None of the values below was calculated or measured; each is a machine-learned estimate of what the named method would yield. Some random noise has been added.

For the complex formed by tellurium replacing oxygen and antimony replacing oxygen in α-quartz GeO2 (P3121, trigonal), the association energy for neutral defects (> 0 is attractive) at the ML-predicted HSE06 level of theory is -0.04 eV.
The ML-predicted HSE06 value of the binding energy (positive if they attract) (between neutral defects) for an Au–Mo defect pair (Au_i–Mo_i) in cassiterite (tin dioxide) is about 1.7 eV.
For a system consisting of a W interstitial defect complexed with La replacing Si in hafnon (HfSiO₄), the ML-predicted HSE06 pairing energy (neutral defects, positive means attraction) is about 7.0 eV.
Within ML-predicted r²SCAN, the interfacial dopant segregation energy for the Ru interstitial placed at the Be-on-Si(110) interface (remark: an idealized interface) comes to -2.2 eV.
